Compound & Space group & Case & Functional & Migration barrier [eV] \\
\hline
orthorhombic barium monogermanide & #63 & Ge vacancy hopping, path: the easiest & ML-r2SCAN on a learned potential's paths & 1.15 \\
orthorhombic Ba$_{2}$HgO$_{3}$ & #71 & Ba vacancy hopping, ion charge: 2, path: the easiest & ML-r2SCAN on a learned potential's paths & 1.15 \\
hexagonal BeMgO$_{3}$Zn & #182 & interstitial O ($\mathrm{O_{i}}$) diffusion, path: the easiest & ML-HSE06 on a learned potential's paths & 0.83 \\
hexagonal SrZn$_{3}$ & #194 & Zn vacancy hopping, path: the easiest & ML-r2SCAN on a learned potential's paths & 0.49 \\